Machine-learning estimates, not calculations

crystal, theory, remark, ideal work of separation [J/m²]
tetragonal Pt3Ge(101) on a stannite Ag2ZnSnS4(103) substrate, ML-predicted r2SCAN+rVV10, this method failed a lab check: work of separation, 1.56
hexagonal NiAs(10-11) on a cubic HoTl(100) substrate, ML-predicted r2SCAN+rVV10, -, 3.46
P21/c SrBiO3(10-1) on Imma SiB3(010), ML-predicted r2SCAN+rVV10, -, 3.14
P4/mcc TaTe4(100) on I4/mmm CaO2(001), ML-predicted r2SCAN+rVV10, this method failed a lab check: work of separation, 0.35
Fm-3m HfC(100) on Pm-3m ZrRh3(111), ML-predicted r2SCAN+rVV10, -, 3.21
delafossite PtCoO2(01-12) on a hexagonal NbN(10-11) substrate, ML-predicted r2SCAN+rVV10, -, 3.64
tetragonal BaTiO3(100) on a rhombohedral La4Ti3O12(10-14) substrate, ML-predicted r2SCAN+rVV10, -, 1.58
Fm-3m Yb(111) on P63/mmc Mg(0001), ML-predicted r2SCAN+rVV10, -, 1.44
tetragonal Ba2ZrO4(001) on a tetragonal Ba2CaWO6(110) substrate, ML-predicted r2SCAN+rVV10, -, 2.24
antiperovskite Ti3AlN(110) on a tetragonal Ta5Ge3(110) substrate, ML-predicted r2SCAN+rVV10, -, 4.36
Ce(111) on a Mg-terminated KMgF3(001) substrate, ML-predicted r2SCAN+rVV10, this method failed a lab check: a work of adhesion's change between two substrates, 0.74
trigonal AgScSe2(10-10) on an orthorhombic PdF4(110) substrate, ML-predicted r2SCAN+rVV10, -, 1.84
cubic CuI(100) on a hexagonal InN(11-20) substrate, ML-predicted r2SCAN+rVV10, -, 0.99
cubic TmMg(110) on a rhombohedral LaCuO3(11-20) substrate, ML-predicted r2SCAN+rVV10, -, 7.09
wurtzite-stannite Cu2MgSiSe4(010) on an orthorhombic BaH2(001) substrate, ML-predicted r2SCAN+rVV10, -, 0.98
tetragonal Zr3Te(100) on a trigonal Ta2C(01-11) substrate, ML-predicted r2SCAN+rVV10, -, 3.09
cubic MgAl2O4(110) on a cubic TiCoSb(110) substrate, ML-predicted r2SCAN+rVV10, -, 2.03
P63/mmc MnAs(10-10) on I41md NbAs(001), ML-predicted r2SCAN+rVV10, -, 2.83
hexagonal Pt2Si3(0001) on an orthorhombic SrCaGe(100) substrate, ML-predicted r2SCAN+rVV10, this method failed a lab check: work of separation, 1.8
D03 LaMg3(110) on an orthorhombic OsP2(010) substrate, ML-predicted r2SCAN+rVV10, this method failed a lab check: work of separation, 2.7
tetragonal TiAl(101) on a C40 TaGe2(10-11) substrate, ML-predicted r2SCAN+rVV10, -, 3.1
Pb(001) on Hf-ended HfB2(0001) (aluminium diboride structure), ML-predicted r2SCAN+rVV10, "this method has passed no lab check, and failed one on pairs that react", 2.49
cubic Cs2TeBr6(111) on a trigonal Pd3P2S8(0001) substrate, ML-predicted r2SCAN+rVV10, -, 0.09
fcc Ag(111) on a rhombohedral KLaS2(10-14) substrate, ML-predicted r2SCAN+rVV10, this method failed a lab check: work of separation, 0.64
hexagonal TaSi2(10-11) on a hexagonal Re(10-10) substrate, ML-predicted r2SCAN+rVV10, -, 5.12
cubic LaS(100) on a tetragonal AuI(001) substrate, ML-predicted r2SCAN+rVV10, this method failed a lab check: work of separation, 0.69
fcc Th(100) on a rhombohedral BaSnF6(10-10) substrate, ML-predicted r2SCAN+rVV10, this method failed a lab check: work of separation, 2.4
rock-salt ErAs(100) on a cubic LaMg(110) substrate, ML-predicted r2SCAN+rVV10, -, 1.51
trigonal CaMg2As2(0001) on a monoclinic NdCuS2(001) substrate, ML-predicted r2SCAN+rVV10, -, 0.63
orthorhombic Cu3Sn(100) on a rhombohedral GaF3(01-12) substrate, ML-predicted r2SCAN+rVV10, this method failed a lab check: work of separation, 0.46
fcc Al(111) on a tetragonal BiOBr(001) substrate, ML-predicted r2SCAN+rVV10, this method failed a lab check: work of separation, 0.3
rhombohedral Ni3S2(10-11) on a fcc Pt(111) substrate, ML-predicted r2SCAN+rVV10, -, 2.38